Surrogate-model predictions

## monoclinic zirconia, complex formed by Ta at the Zr position and a Ni interstitial defect
ML-estimated DFT-HSE06 results
remark: shallow levels aren't counted
(4+/3+) thermodynamic transition level above the valence band edge: 0.63 eV

## α-quartz germanium dioxide, complex formed by Fe at the Ge position and a Cl interstitial defect
ML-estimated DFT-HSE06 results
remark: shallow levels aren't counted
(+/0) thermodynamic transition level above the valence band edge: 2.05 eV

## monoclinic gallium oxide, complex formed by La at the Ga position and Sr at the Ga position
ML-predicted DFT-HSE06 results
remark: shallow levels aren't counted
(+/0) thermodynamic transition level above the valence band edge: 0.71 eV

## rocksalt magnesium oxide, complex formed by Be at the Mg position and a H interstitial defect
ML-DFT-HSE06 results
remark: shallow levels aren't counted
(+/-) thermodynamic transition level above the valence band edge: 4.65 eV